Surrogate-model predictions

ScPt3(100) (Pm-3m)/BaAgP(10-10) (P63/mmc) interface
functional: estimated r2SCAN+rVV10
remark: this method failed a lab check: work of separation
work of separation: 2.25 J/m²

R-3m MgCN2(01-12) on Fm-3m BaSe(100)
functional: estimated r2SCAN+rVV10
work of separation: 0.37 J/m²

I4/mmm TiH2(112) on Fm-3m Cu(111)
functional: estimated r2SCAN+rVV10
work of separation: 2.35 J/m²

Fm-3m NiSi2(110) on Fm-3m InTe(111)
functional: estimated r2SCAN+rVV10
work of separation: 1.19 J/m²

Ta5Si3(110) (I4/mcm)/ZnPtF6(01-12) (R-3) interface
functional: estimated r2SCAN+rVV10
remark: this method failed a lab check: work of separation
work of separation: 3.89 J/m²

Fm-3m Ni(111) on Pmc21 AlInN2(010) [wurtzite (10-10)]
functional: estimated r2SCAN+rVV10
remark: this method failed a lab check: work of separation
work of separation: 2.41 J/m²

Cu3VS4(110) (P-43m)/InNbO4(110) (P2/c) interface
functional: estimated r2SCAN+rVV10
work of separation: 0.98 J/m²

In(101) (I4/mmm)/MnO2(100) (P42/mnm) interface
functional: estimated r2SCAN+rVV10
remark: this method failed a lab check: work of separation
work of separation: 1.32 J/m²

Ir(001) in contact with rhombohedral oxyfluoride-type YOF(0001)
functional: estimated r2SCAN+rVV10
remark: this method failed a lab check: a work of adhesion's change between two substrates
work of separation: 0.56 J/m²

Cu(001) in contact with rock salt-type CaO(001)
functional: estimated r2SCAN+rVV10
remark: this method failed a lab check: a work of adhesion's change between two substrates
work of separation: 0.89 J/m²

RuAl(110) in contact with B-type pentoxide-type Nb2O5(111)
functional: estimated r2SCAN+rVV10
remark: this method failed a lab check: a work of adhesion's change between two substrates
work of separation: 1.45 J/m²

Cu(001) in contact with rock salt-type CaO(110)
functional: estimated r2SCAN+rVV10
remark: this method failed a lab check: a work of adhesion's change between two substrates
work of separation: 1.64 J/m²

Cd(0001) in contact with TiSi-terminated Mn5Si3-type Ti5Si3(0001)
functional: estimated r2SCAN+rVV10
remark: this method has passed no lab check, and failed one on pairs that react
work of separation: 1.78 J/m²

P63/mmc AlTi4N3(0001) on R-3m Ba3V2O8(0001)
functional: estimated r2SCAN+rVV10
remark: this method failed a lab check: work of separation
work of separation: 0.63 J/m²

Co(111) (Fm-3m)/ZrO2(101) (P42/nmc) interface
functional: estimated r2SCAN+rVV10
remark: this method failed a lab check: work of separation
work of separation: 1.44 J/m²

R-3m LiPb(01-12) on Cmcm FeAl6(100)
functional: estimated r2SCAN+rVV10
work of separation: 1.27 J/m²